Rough figures, taken from calculations and perturbed at random

ZnTe (F-43m), vacancy-mediated Se_Te (V_Te partner) in charge state +2, zinc-blende by approximate r2SCAN -> diffusion barrier (in all three dimensions) 1.71 eV
zircon, ZrSiO4, F at a site normally held by O adjacent to La at a site normally held by Zr by approximate HSE06 -> complex binding energy for total charge +1 0.28 eV
β-Ga2O3, complex of Al at a Ga site and a Ca_Ga substitution by approximate HSE06 -> transition level above valence band (0/-1) 0.28 eV
4H-SiC, nearest-neighbor pair of nitrogen at a carbon site and fluorine substituting for carbon by approximate HSE06 -> +2/0 ionization level above the VBM 2.2 eV